Values estimated by a neural network for materials that may not exist.

Within ML-r2SCAN, Cu2LaP2Rh4 [#1] is found to have a universal anisotropy index of 0.50.

a film of strontium yttrium oxide (100) [Pnma] on Cu2MgSiSe4 (010) [Pmn2_1] was studied in ML-r²SCAN+rVV10, where its shortest distance across equals 1.87 Å.

Within ML-r2SCAN, AsCrTc [#62] is found to have a states at the Fermi level of 0.393 per eV per atom.

silver (111) on a Nb-terminated Nb2AlC (0001) (211 MAX structure) substrate was studied in ML-r²SCAN+rVV10 (remark: this method failed a lab check), where its work of adhesion (at most twice the metal's surface energy) equals 2.44 J/m².